an ML model of a dielectric-dependent hybrid+SOC predicts that the PbTiO₃/Ba₀.₅Ca₀.₅Hf₀.₅Ti₀.₅O₃ interface, strained to BaTiO₃ (001) (remark: this method failed a lab check) has a hole barrier from the first layer into the second layer of 1.4 eV. an ML model of a dielectric-dependent hybrid+SOC predicts that the β-(AlₓGa₁₋ₓ)₂O₃ (x = 0.125)/β-Al₀.₂₅In₀.₅Ga₁.₂₅O₃ interface, strained to β-Al₁.₂₅Ga₀.₇₅O₃ (010) (remark: this method failed a lab check) has a hole barrier from the first layer into the second layer of -0.2 eV.